A fitted model's guesses for real and hypothetical materials:

ML-r²SCAN with HSE06 band edges run on Ca₂(Se₂O₅)(SeO₃) (space group P1̄), substitutional Li on the Ca site (remark: further charges may be stable) finished: (0/-1) defect level below the bottom of the conduction band = 3.70 eV
ML-HSE06 run on AsSe2 (space group C2), Br on Se's site (remark: further charges may be stable) finished: (0/-1) defect level below the bottom of the conduction band = 0.42 eV
ML-r²SCAN with HSE06 band edges run on ZnInCrSe4 (space group Imma), Cr on Zn's site (remark: further charges may be stable) finished: (0/-1) defect level below the bottom of the conduction band = 0.17 eV
ML-HSE06 run on Zn₂Si₂As₃P (space group C2), substitutional Ga on the Si site (remark: further charges may be stable) finished: (0/-1) defect level below the bottom of the conduction band = 1.77 eV
ML-HSE06 run on baghdadite (Ca₃ZrSi₂O₉), substitutional N on the O site (remark: further charges may be stable) finished: (0/-1) defect level below the bottom of the conduction band = 4.21 eV
ML-HSE06 run on SrSbS (space group Cm), Sb vacancy (remark: further charges may be stable) finished: (0/-1) defect level below the bottom of the conduction band = 0.62 eV
ML-HSE06 run on Ga₄GeSb₂Te (space group I4̄2m), substitutional Mg on the Ga site (remark: further charges may be stable) finished: (0/-1) defect level below the bottom of the conduction band = 0.87 eV
ML-r²SCAN with HSE06 band edges run on YSc₂N₃ (space group P3̄m1), substitutional Zr on the Sc site (remark: further charges may be stable) finished: (0/-1) defect level below the bottom of the conduction band = 0.01 eV
ML-HSE06 run on monoclinic barium disilicate, substitutional Y on the Si site (remark: further charges may be stable) finished: (0/-1) defect level below the bottom of the conduction band = 4.77 eV
ML-r²SCAN with HSE06 band edges run on Na₆CdCl₈ (space group Fm3̄m), substitutional Li on the Cd site (remark: further charges may be stable) finished: (0/-1) defect level below the bottom of the conduction band = 4.70 eV
ML-r²SCAN with HSE06 band edges run on Si₅O(AsO₄)₆ (space group R3̄), substitutional Al on the Si site (remark: further charges may be stable) finished: (0/-1) defect level below the bottom of the conduction band = 4.55 eV
ML-r²SCAN with HSE06 band edges run on barium selenate (space group Pnma), O interstitial (remark: further charges may be stable) finished: (0/-1) defect level below the bottom of the conduction band = 3.02 eV